ML estimates for possibly hypothetical materials (not calculations).

- rhombohedral Sb2Te3(0001)/cubic CoCr2O4(111) interface: ML-r2SCAN+rVV10 (remark: this method failed a lab check) work of separation 0.60 J/m²
- BaSr6Ni2Te3O18 (Fm-3m): ML-r2SCAN+U+rVV10 and HSE06 electronic permittivity 3.74
- (100)-oriented CuAsS surface (C2/m): an ML model of the study of adsorption in HSE06+D4 (starting from r2SCAN's structures) adsorption energy of H2O by HSE06+D4 -0.39 eV
- amorphous As0.07Te0.14Se0.79: ML-r2SCAN (remark: a learned potential made the glass) static dielectric constant 12.5
- Sc2MnAuC (P4/mmm): ML-PBEsol bulk modulus 144 GPa
- SrVO3/SiGe(110): ML-r2SCAN interface energy -1.55 J/m²
- C3H5N7Te7 (Pc): ML-r2SCAN+rVV10 electron effective mass 0.92 m_e
- Bi2O2(TeO3) (P1): ML-r2SCAN+rVV10 hole mass 2.19 m_e
- In2CrF6 (P-1): ML-r2SCAN+U (remark: without LO-TO splitting) highest zone-center phonon 511 cm-1
- Pd6Pt3In (P2/m): ML-r2SCAN formation energy -0.19 eV/atom
- junction between β-(InxGa1−x)2O3 (x = 0.125) and β-Al1.25In0.25Ga0.5O3 (substrate: β-Al1.5In0.25Ga0.25O3(010)): an ML model of a dielectric-dependent hybrid with spin–orbit coupling (remark: this method failed a lab check) electron barrier from the first layer into the second 1.03 eV
- amorphous Hf0.61Zr0.23Ba0.16O1.84: ML-r2SCAN (remark: a learned potential made the glass) static dielectric constant 18.4